These calculated values have been blurred a little, so none is exact

The B_Ga-H_i pair in zinc-blende GaAs was studied in approximate HSE06, where its complex binding energy, B_Ga(0) + H_i(+1) + e⁻ → B_Ga–H_i(0) equals 1.01 eV.
A complex of a Si_Ge substitution and a Sn_Ge substitution in germanium was studied in approximate HSE06, where its binding energy (positive if they attract) (between neutral defects) equals 0.54 eV.